Estimated by a model fitted to DFT

With ML-predicted r²SCAN+rVV10, we obtain for P21/m ZrTe3(001)/I-43d Y2C3(110) a work of separation (WoS) of 1.78 J/m².

Calculations on Im-3m Fe(110) on Fdd2 Ba3P4(110) with ML-predicted r²SCAN+rVV10 (remark: this method failed a lab check: work of separation) yield a work of separation (WoS) of 1.76 J/m².

Calculations on P42/mnm MoO2(101) on Pm-3m ScRh3(111) with ML-predicted r²SCAN+rVV10 yield a work of separation (WoS) of 3.08 J/m².

Calculations on P-3m1 Ta2C(01-11)/I4/mmm KAgO(101) with ML-predicted r²SCAN+rVV10 (remark: this method failed a lab check: work of separation) yield a work of separation (WoS) of 1.91 J/m².

Calculations on Pm-3n V3Si(100) on Fm-3m NaI(110) with ML-predicted r²SCAN+rVV10 (remark: this method failed a lab check: work of separation) yield a work of separation (WoS) of 0.77 J/m².

Calculations on P63/mcm Hf5Si3(10-10)/Pnma MoO3(100) with ML-predicted r²SCAN+rVV10 (remark: this method failed a lab check: work of separation) yield a work of separation (WoS) of 3.96 J/m².

Calculations on Pnma PdSi(011)/P-31m Ta2N(11-2-1) with ML-predicted r²SCAN+rVV10 yield a work of separation (WoS) of 3.2 J/m².

Calculations on Fd-3m LaMg2(110)/Im-3m Na(100) with ML-predicted r²SCAN+rVV10 yield a work of separation (WoS) of 0.86 J/m².

Calculations on P6/mmm LaZn5(0001)/I4/mmm TiAl3(001) with ML-predicted r²SCAN+rVV10 yield a work of separation (WoS) of 3.08 J/m².

With ML-predicted r²SCAN+rVV10, we obtain for Fm-3m Ir(111)/I-42m Ag2BaGeS4(110) (remark: this method failed a lab check: work of separation) a work of separation (WoS) of 1.69 J/m².

With ML-predicted r²SCAN+rVV10, we obtain for P-31m Ta2N(10-10) on Cmcm Fe3Al2Si4(010) a work of separation (WoS) of 3.42 J/m².

Calculations on P4/mmm CoPt(101)/Cmcm InPO4(010) with ML-predicted r²SCAN+rVV10 (remark: this method failed a lab check: work of separation) yield a work of separation (WoS) of 0.78 J/m².